## ZnAl4Sb4Se [R3m]
ML-G0W0 with spin-orbit coupling results
estimated VBM–CBM gap: 1.51 eV

## TaBaCs5P4 [Cc, No. 9]
ML-hybrid DFT (HSE06) results
estimated VBM–CBM gap: 1.71 eV

## Cu12In4O13 [I-43m]
ML-hybrid DFT (HSE06) results
estimated VBM–CBM gap: 1.24 eV

## Mg2MnRh6 [C2/m]
ML-hybrid DFT (HSE06) results
estimated VBM–CBM gap: 0.00 eV